A fitted model's guesses (not simulated directly).

With ML-r²SCAN, we obtain for a neutral Se vacancy in FeNiGa2Se4 [I-4] (Se-rich) a formation energy of 3.1 eV. With ML-r²SCAN, we obtain for a hafnium carbide/InGaAs$_2$(001) Schottky contact an interfacial energy of 0.8 J m⁻².